Task: estimate the ML-PBEsol result for VFeTa₂ (space group Fm-3m, cubic).
Answer: maximum magnetic moment on an individual atom 0.55 Bohr magnetons

Q: What does ML-r2SCAN+U give for CrGaO₃ (space group C2/m, monoclinic)?
A: The maximum magnetic moment on an individual atom is 2.44 Bohr magnetons.

Q: What does ML-r2SCAN+rVV10 give for FeAs₃O₆ (space group Ia-3, cubic)?
A: The maximum magnetic moment on an individual atom is 3.88 Bohr magnetons.

Task: estimate the ML-r2SCAN result for AlOs₃Gd₂ (space group R-3m, rhombohedral).
Answer: maximum magnetic moment on an individual atom 7.3 Bohr magnetons

Task: estimate the ML-r2SCAN result for RbBaSbMoO₆ (space group P-43m, cubic).
Answer: maximum magnetic moment on an individual atom 0.92 Bohr magnetons

Task: estimate the ML-r2SCAN+U result for CsTiMoPb3 (space group P-1).
Answer: maximum magnetic moment on an individual atom 0.67 Bohr magnetons

Q: What does ML-r2SCAN give for TiFe₂Te₄ (space group Pnma, orthorhombic)?
A: The maximum magnetic moment on an individual atom is 3.32 Bohr magnetons.

Q: What does ML-r2SCAN give for Ir₅Tc₅Ga₆Y₄ (space group I4/mmm, tetragonal)?
A: The maximum magnetic moment on an individual atom is 0.63 Bohr magnetons.

Task: estimate the ML-r2SCAN+U result for Cr₂PdNiO₆ (space group R3, rhombohedral).
Answer: maximum magnetic moment on an individual atom 2.36 Bohr magnetons

Task: estimate the ML-r2SCAN result for VHf₃O (space group Pm-3m, cubic).
Answer: maximum magnetic moment on an individual atom 1.95 Bohr magnetons

Q: What does ML-r2SCAN give for TiMn₂S₄ (space group C2/m, monoclinic)?
A: The maximum magnetic moment on an individual atom is 4.2 Bohr magnetons.

Q: What does ML-r2SCAN give for Pd₄Mo₆Co₃Mg₇ (space group R-3m, rhombohedral)?
A: The maximum magnetic moment on an individual atom is 1.68 Bohr magnetons.

Q: What does ML-r2SCAN give for Hf4NpHg2C4 (space group Amm2)?
A: The maximum magnetic moment on an individual atom is 2.64 Bohr magnetons.

Task: estimate the ML-r2SCAN result for Ir₂Ra₃O₉ (space group R-3m, rhombohedral).
Answer: maximum magnetic moment on an individual atom 1.03 Bohr magnetons

Q: What does ML-r2SCAN give for Pd₃CeTe₄ (space group Pm-3n, cubic)?
A: The maximum magnetic moment on an individual atom is 1.05 Bohr magnetons.

Q: What does ML-r2SCAN give for RuPtGa2 (space group P4/mmm)?
A: The maximum magnetic moment on an individual atom is 0.329 Bohr magnetons.

Task: estimate the ML-PBEsol result for Cu₇FeCa₈F₃₂ (space group Cmmm, orthorhombic).
Answer: maximum magnetic moment on an individual atom 3.61 Bohr magnetons

Q: What does ML-r2SCAN give for Mn₄Te₃Ni₃Si₂ (space group P-6m2, hexagonal)?
A: The maximum magnetic moment on an individual atom is 4.0 Bohr magnetons.

Task: estimate the ML-r2SCAN result for RhPd₂Fe₁₂Sc (space group P-6m2, hexagonal).
Answer: maximum magnetic moment on an individual atom 3.04 Bohr magnetons

Task: estimate the ML-PBEsol result for TiGe2Cu (space group Fm-3m).
Answer: maximum magnetic moment on an individual atom 0.215 Bohr magnetons

Q: What does ML-r2SCAN give for ThMnNi₂ (space group I4/mmm, tetragonal)?
A: The maximum magnetic moment on an individual atom is 3.79 Bohr magnetons.

Q: What does ML-r2SCAN+U give for UGe₇Hf₈O₃₂ (space group Fmm2, orthorhombic)?
A: The maximum magnetic moment on an individual atom is 1.53 Bohr magnetons.

Q: What does ML-r2SCAN give for RuPb₃O₈ (space group Pmmm, orthorhombic)?
A: The maximum magnetic moment on an individual atom is 1.12 Bohr magnetons.

Task: estimate the ML-r2SCAN result for Os₂BaP₂ (space group P1, triclinic).
Answer: maximum magnetic moment on an individual atom 0.163 Bohr magnetons